Compound; Space group; System; Theory; Remark; Result
BiGaTeO6; P312; Ga/Te site exchange, charge: 0; ML-r²SCAN; -; energy cost of swapping two nearby atoms 1.88 eV
LaIrF7; P21; -; ML-r²SCAN; -; static k value 7.2
Ca2Ta2O7; Cmcm; -; ML-HSE06; without LO-TO splitting; maximum zone-center phonon frequency (no LO-TO splitting) 918 cm⁻¹
CrMnFe; I4mm; -; ML-PBEsol; -; intrinsic resistivity at 300 K 28.4 μΩ cm
PbHfO3; P4mm; V_{O}^{0}, O-rich; ML-r²SCAN; -; E_form 5.59 eV
RuP2; Pnnm; C_{P}, in the growth that favours it most; ML-r2SCAN with HSE06 band edges; further charges may be stable; formation energy (EF = Eg/2) 3.05 eV
Cs2Li2P2Se6; P2_1/c; -; ML-r2SCAN+D4; -; shear modulus 7.8 GPa
YMg3Au2; Pmc2_1; (102) face; ML-r²SCAN; -; meta-GGA (r2SCAN) adsorption energy for *F -2.85 eV